Learned estimates of DFT results for possibly hypothetical materials.

We ran ML-r²SCAN+rVV10 on tetragonal CaSe3 [P-421m] (300 K) and found that its κ_lat (c axis) is 0.9 W m-1 K-1. We ran ML-r2SCAN on Ga2Fe2AsPRh2 [P3] and found that its degree of spin polarisation at the Fermi energy is -12 %. We ran ML-r²SCAN+rVV10 on cubic Gd3SbO [Pm-3m] and found that its absolute DOS spin polarization at E_F is 1 %. We ran ML-r2SCAN on LuSbO4 [P2/c] and found that its maximum phonon wavenumber is 782 1/cm.